Machine-learning estimates, not calculations

When K_{Al}-Si_{Al} in alpha-alumina (space group No. 167) is calculated with ML-estimated HSE06 hybrid DFT, the binding energy (positive if they attract) (between neutral defects) is 7 eV.

When Cd on Ga's site next to Ti on Ga's site in wurtzite GaN (space group P63mc) is calculated with ML-HSE06 hybrid DFT, the binding energy (positive if they attract) (Cd_Ga(0) + Ti_Ga(+1) → Cd_Ga–Ti_Ga(+1)) is 0.25 eV.

We ran estimated HSE06 hybrid DFT on Ta on Si's site next to Ti on Si's site in 4H-SiC (space group P63mc) and found that its binding energy (positive if they attract) (between neutral defects) is 0.36 eV.

When B_{C}-Beᵢ in cubic diamond (carbon) is calculated with ML-HSE06 hybrid DFT, the binding energy (positive if they attract) (B_C(-1) + Be_i(+1) → B_C–Be_i(0)) is 1.39 eV.

When a vacancy of O next to interstitial Be in ZrSiO4 (space group I41/amd) is calculated with estimated HSE06 hybrid DFT (remark: shallow levels aren't counted), the transition level above valence band (+4/+2) is 2.34 eV.

When Re_{La}-V_{La} in hexagonal lanthanum oxide (space group No. 164) is calculated with ML-HSE06 hybrid DFT, the binding energy (positive if they attract) (Re_La(+4) + v_La(-3) → Re_La–v_La(+1)) is 2.11 eV.

When Ga_{Y}-Ti_{Y} in cubic yttrium oxide is calculated with ML-HSE06 hybrid DFT, the binding energy (positive if they attract) (Ga_Y(0) + Ti_Y(-1) → Ga_Y–Ti_Y(-1)) is 0.44 eV.

We ran ML-predicted HSE06 hybrid DFT on La_{Zr}-Sc_{Hf} in ordered Hf₀.₅Zr₀.₅O₂ (space group No. 7) (ordered alloy phase) (remark: shallow levels aren't counted) and found that its transition level above valence band (0/-2) is 1.26 eV.